Estimates, from a fitted model

# ML-estimated bandgap [electronvolts]; ML-estimated bulk modulus K [GPa]; ML-estimated melting point [K]; ML-estimated Debye temperature [K]
CdAgNO4 3.36 51 725 211
Ca2As2O7 5.12 92 1525 461
Sm2LaNbO7 3.84 128 2255 423
Sn0.41Ca0.59Se 1.35 46.8 1375 246
Nb2TmTe8Bi 0.26 40.9 1324 179
MnVS3 0.94 62 1276 327
RbTb1.8Ho0.2CuSe4 (Cmcm) 1.59 47.8 1499 217
SrGe0.08Ti0.92O3 3.22 170 2114 516
EuPMo2O9 2.08 60 1256 360
SrCa3Ti4O12 3.30 174 2091 614
Gd2Mo3S12 1.80 38.2 1215 243
CrAg(AsS3)2 1.29 30.0 921 233
NbCuS3 (Pnma) 1.05 43.9 1216 269
LiBiSnTe3 0.25 28.4 871 164
LiGe0.4C1.6N3 4.54 37.5 803 414
Sb0.95As0.05O3 3.39 119 1332 494
CsHg4Ga5Te12 1.31 26.3 938 151
Tl0.85In0.8Sn0.15Se2 (I4/mcm) 1.71 24.5 912 149
Sn0.34Ge0.66S 1.38 36.8 888 246
AgIn0.92Sn0.08O2 3.00 129 1531 293
In2IClO2 2.79 33.4 1191 195
Sb2Te1.53S1.47 (R-3m) 0.57 40.0 887 185
CsPbBr2.34Cl0.66 2.47 16.1 791 125
NaVCoO4 1.97 79 1323 454